Estimates, from a fitted model

# ML-estimated bulk modulus [gigapascals]; ML-estimated indentation hardness [gigapascals]; ML-estimated Debye temperature θ_D [kelvin]
Zn₀.₇₄Fe₀.₁₈Mg₀.₀₆Ni₀.₀₂Al₂O₄: 210 13.4 748
P6̄2m Ni₂As: 160 3.48 297
Ba0.92Ni4Sb3.79Sn8.21: 80 4.33 260
Sb₂CSe: 27 2.09 178
Ba₂Pr₂ZnGa₂O₉: 120 7.2 393
C2/c HGaSi₂O₆: 79 10.9 593
P4/mmm CsBa2PrCo2O7: 77 4.84 300
YAlPt₃: 160 5.7 267
I4̄2m MnB₂Te₄: 45 3.21 217
Li₂AlFeO₄: 120 6.2 660
LiFe₂: 80 3.17 389
Cs₃LiBr₃Cl: 16 0.289 147
DyVS4: 60 3.01 268
Y₆O₅: 130 6.6 446
Y₀.₉₆La₀.₀₄As₀.₉₉₄P₀.₀₀₆O₄: 140 6.2 484
PdP2O7: 51 8.4 425